Surrogate-model predictions for materials that may not exist

When a Zr dopant on a Nb site in Cu15TaNb4S20 [P-42m] is calculated with an ML model of the study of a defect (r2SCAN, against HSE06's band edges) (remark: further charges may be stable), the defect formation energy for a midgap Fermi level, minimized over the allowed atomic chemical potentials is 0.68 eV.
When an Al dopant on a Zn site in ZnSiO3 (zinc metasilicate) [P-1] (growth conditions giving the lowest defect formation energy) is calculated with ML-r2SCAN with HSE06 band edges (remark: further charges may be stable), the formation energy with the Fermi level at midgap is -0.38 eV.
We ran ML-r2SCAN with HSE06 band edges on Zr on Zn's site in Zn(HSeO3)2 [Fd-3m] (in the growth that favours it most) (remark: further charges may be stable) and found that its formation energy with the Fermi level at midgap is 2.58 eV.
When Y on Sr's site in SrNiF6 [R-3m] (in the growth that favours it most) is calculated with ML-r2SCAN with HSE06 band edges (remark: further charges may be stable), the formation energy with the Fermi level at midgap is 0.62 eV.
We ran ML-r2SCAN with HSE06 band edges on a Se antisite on the In site in In2AlSbSe6 [C2/c] (growth conditions giving the lowest defect formation energy) (remark: further charges may be stable) and found that its formation energy with the Fermi level at midgap is 1.00 eV.
We ran ML-r2SCAN+rVV10 with HSE06 band edges on H in an interstitial position in HgGa4As4Se [R3m] (growth conditions giving the lowest defect formation energy) (remark: further charges may be stable) and found that its formation energy with the Fermi level at midgap is 1.54 eV.
When Li on Er's site in LiErO2 [C2/c] (in the growth that favours it most) is calculated with ML-r2SCAN with HSE06 band edges (remark: further charges may be stable), the formation energy with the Fermi level at midgap is -0.67 eV.
When a Zr dopant on a Cu site in CuAlTe2 (copper aluminium ditelluride) [I-42d] (growth conditions giving the lowest defect formation energy) is calculated with ML-r2SCAN+rVV10 with HSE06 band edges (remark: further charges may be stable), the formation energy with the Fermi level at midgap is 3.30 eV.
When Te vacancy in TeSe2 [P3m1] (in the growth that favours it most) is calculated with ML-r2SCAN+rVV10 with HSE06 band edges (remark: further charges may be stable), the formation energy with the Fermi level at midgap is 0.77 eV.
When a Bi-site vacancy in BiAs2S4 [P1] (growth conditions giving the lowest defect formation energy) is calculated with ML-r2SCAN+rVV10 with HSE06 band edges (remark: further charges may be stable), the formation energy with the Fermi level at midgap is 0.68 eV.
When a Ga antisite on the Ge site in MgGa2GeN4 [I-42m] (growth conditions giving the lowest defect formation energy) is calculated with ML-r2SCAN with HSE06 band edges (remark: further charges may be stable), the formation energy with the Fermi level at midgap is 1.02 eV.
We ran ML-r2SCAN with HSE06 band edges on an Al dopant on a Be site in CdBe3S4 [P-43m] (growth conditions giving the lowest defect formation energy) (remark: further charges may be stable) and found that its formation energy with the Fermi level at midgap is -0.07 eV.